| Compound | Method | Remark | Barrier height ΦBn [eV] |
|---|---|---|---|
| Sc5Si3 in contact with Si(001), with segregated N | ML-r2SCAN with HSE06 band edges | this method failed a lab check | 0.19 |